| formula | space group | system | theory | remark | result |
|---|---|---|---|---|---|
| ScBS3 | Cmc2_1, no. 36 | carbon-on-sulfur substitution (CS), in the growth regime where the defect forms most readily | ML-r2SCAN+rVV10 with HSE06 band edges | further charges may be stable | midgap formation energy 3.43 eV |
| CdAlPSe | R3m | interstitial N, in the growth that favours it most | ML-r2SCAN+rVV10 with HSE06 band edges | further charges may be stable | midgap formation energy 3.94 eV |
| Al2GeTe | I-42d, no. 122 | silver-on-aluminum substitution (AgAl) | an ML model of the study of a defect (r2SCAN, against HSE06's band edges) | further charges may be stable | defect formation energy (DFE) with EF at the center of the band gap, under defect-favoring growth conditions 1.87 eV |
| LiInMo3O8 | P3m1, no. 156 | promethium-on-molybdenum substitution (PmMo), in the growth regime where the defect forms most readily | ML-r2SCAN with HSE06 band edges | further charges may be stable | midgap formation energy 3.09 eV |